Compound & Symmetry & Theory & Result \\
\hline
La$_2$CoAl$_8$ & P4/mmm & ML-r2SCAN & cohesive energy 4.09 eV/atom \\
ordered CaAgAs$_{0.5}$P$_{0.5}$ & P2$_1$2$_1$2$_1$ & ML-r2SCAN & r2SCAN gap without the coupling 0.38 eV \\
Gd$_3$UO$_4$Br$_4$ & Amm2 & ML-r2SCAN with spin–orbit coupling & conduction spin splitting coefficient α 0.2324 eV Å \\
Ca$_3$Mg$_3$Sc$_4$Bi$_8$ & P$\bar{3}$m1 & ML-r2SCAN+rVV10 & predicted band gap with spin-orbit coupling 0.00 eV \\